Machine-learning estimates, not calculations

| compound | symmetry | system | method | remark | result |
|---|---|---|---|---|---|
| m-ZrO₂ | - | Y_Zr–As_O center | estimated HSE06 | shallow levels aren't counted | trap level Et − Ev (6+/4+) 1.06 eV |
| alpha-quartz SiO2 | P3221 | Br on O's site next to Y on Si's site | ML-HSE06 | shallow levels aren't counted | trap level Et − Ev (2+/+) 0.73 eV |
| c-In₂O₃ | - | Mnᵢ–As_In center | ML-HSE06 | shallow levels aren't counted | trap level Et − Ev (4+/3+) 0.97 eV |
| o-HfO₂ | Pca2₁, No. 29 | Mn_Hf–Lu_Hf center | surrogate HSE06 | shallow levels aren't counted | trap level Et − Ev (0/-) 1.43 eV |
| wurtzite GaN | - | Gaᵢ–Cl_N center | estimated HSE06 | shallow levels aren't counted | trap level Et − Ev (3+/+) 2.2 eV |
| monoclinic Ga₂O₃ | - | V_O–Ca_Ga center | ML-HSE06 | shallow levels aren't counted | trap level Et − Ev (+/-) 3.27 eV |
| alpha-Al₂O₃ | - | Y_Al–Fe_Al center | surrogate HSE06 | shallow levels aren't counted | trap level Et − Ev (-/2-) 7.35 eV |
| wurtzite AlN | - | Clᵢ–Ca_Al center | estimated HSE06 | shallow levels aren't counted | trap level Et − Ev (2+/+) 0.1 eV |
| rutile SnO2 | P42/mnm | Be on Sn's site next to interstitial Sn | ML-predicted HSE06 | shallow levels aren't counted | trap level Et − Ev (3+/2+) 0.31 eV |
| HfZrO4 | Pc | Ge on Zr's site next to La on Hf's site, an ordered alloy | ML-HSE06 | shallow levels aren't counted | trap level Et − Ev (-/3-) 4.4 eV |